Machine-learning estimates, not calculations

The As-In pair (As(Hf)–In(Hf)) in monoclinic hafnia was studied in ML-predicted HSE, where its binding energy of the complex (energy cost of separating the pair) for neutral defects equals 3.36 eV.